Compound, Space group, System, Theory, Remark, Result
YTi3N, Pm-3m, (211) slab, ML-r²SCAN, -, E_surf 1.82 J/m2
V2O5, C2/m, (001) slab, ML-r²SCAN, -, ionization energy 9.24 eV
Bi2O3(10-1) [P2_1/c]/LaN(100) [Fm-3m], -, -, ML-r2SCAN+rVV10 with HSE06 band edges, -, hole barrier from the film into the substrate -1.46 eV
Re2Zr, R-3m, (10-11) slab, ML-r²SCAN, -, vacuum work function 3.25 eV
ScInZnO4, Cmcm, "scandium–zinc anti-site defect pair, charge: 0", ML-r²SCAN, -, swap energy ΔE_swap for two nearby atoms 0.69 eV
amorphous Te28Ge20Si16Se36, -, -, ML-r2SCAN+D3, a learned potential made the glass, formation energy E_f -0.13 eV per atom
Co9LaSi4, I4/mcm, -, ML-r²SCAN, -, predicted band gap 0.00 eV
TaCr2/GaAs(100) stack, -, -, ML-r2SCAN with HSE06 band edges, this method failed a lab check, electron Schottky barrier 0.64 eV
TaGaSrCdO6, F-43m, -, ML-PBE0, -, ε∞ 4.19
C11H17N3O4S, P-1, "neutral missing O atom, O-rich chemical potentials", ML-r²SCAN, -, energy of formation 1.81 eV
a-Sn0.15Te0.37Se0.48, -, -, ML-r2SCAN with HSE06's shift, a learned potential made the glass; this method failed a lab check, predicted Tauc gap 0.80 eV
a-Al0.64Ti0.36O1.68, -, -, ML-r2SCAN with HSE06's shift, a learned potential made the glass; this method failed a lab check, predicted Tauc gap 4.27 eV
Hf4V3ZrO12, I4mm, -, ML-HSE, -, predicted band gap 0.47 eV
Nb2Ti4N7, P-4m2, "neutral missing N atom, N-rich chemical potentials", ML-r²SCAN, -, energy of formation 1.61 eV
Sn2Co3ScHf2, Amm2, -, ML-r²SCAN, -, predicted band gap 0.00 eV
Pt9FeScSr, Fmmm, -, ML-r²SCAN, -, predicted band gap 0.00 eV
MgHgTe2, P-4m2, "neutral Mg vacancy, Mg-rich", ML-r2SCAN+rVV10, -, energy of formation 3.68 eV
Al3InP4, P-43m, "Ag atom occupying an Al lattice site, growth conditions most conducive to defect formation", ML-r2SCAN with HSE06 band edges, further charges may be stable, formation energy with the Fermi level at midgap 1.69 eV
SiTe2, Ibam, (010) slab, ML-RPBE, -, DFT-RPBE COOH adsorption energy 0.73 eV
Ge7Si2B10, Pmn2_1, -, ML-r²SCAN, -, enthalpy of formation 0.07 eV per atom
amorphous Si42H35C16N7 at 1.908 g/cm³, -, -, ML-r2SCAN+rVV10, a learned potential made the glass, Young's modulus 70 GPa
RuAl(110) on a rhombohedral trifluoride-structured AlF3(11−20) substrate, -, -, ML-r2SCAN+rVV10, this method failed a lab check, ideal work of separation 0.35 J/m2
PdCu3/AlN(10-10) stack, -, -, ML-r²SCAN, -, energy per unit interface area 2.22 J/m2
Ba19Si2Ag3Pt10, Pmmn, -, ML-r²SCAN, -, modulus of rigidity (G) 12.6 GPa
Rb2Ni2CoS4, Fmmm, "Rb vacancy, in the growth that favours it most", ML-r2SCAN with HSE06 band edges, further charges may be stable, formation energy with the Fermi level at midgap 0.46 eV
Cu3BiFr2F11, Pm, -, ML-r2SCAN+U, -, modulus of rigidity (G) 17.7 GPa
Ru, P6_3/mmc, isolated Nb impurity, ML-r²SCAN, -, ΔH_sol (elemental solute reference) -0.55 eV
InAl2La4N7, Pna2_1, Zr atom occupying a La lattice site, ML-r2SCAN with HSE06 band edges, further charges may be stable, (0/-) CTL above the VBM 2.67 eV
Rh7BeSm2Li7O18, Imm2, at a temperature of 300 K, ML-r²SCAN, -, lattice thermal conductivity κl in the absence of isotopic disorder 6.2 W/(m K)
a-Sb0.74Te0.22S0.04, -, -, ML-r2SCAN+rVV10, a learned potential made the glass, Young's modulus 27.2 GPa
YZn(110) [Pm-3m]/GeTe(111) [Fm-3m] Schottky contact, -, -, ML-r2SCAN+rVV10 with HSE06 band edges, this method failed a lab check, electron Schottky barrier 0.17 eV
a-Zr0.49Bi0.27Ti0.24O1.865, -, -, ML-r2SCAN with HSE06's shift, a learned potential made the glass; this method failed a lab check, predicted Tauc gap 3.89 eV